Approximate values from a learned model for materials that may not exist (not first-principles results)

ML-RPBE run on AgS3 (Imm2), (211) surface finished: OOH adsorption energy (RPBE) = 4.19 eV
ML-r2SCAN run on Al2MoZr3 (P-3m1, No. 164) finished: resistivity ρ at 300 K = 54 uOhm cm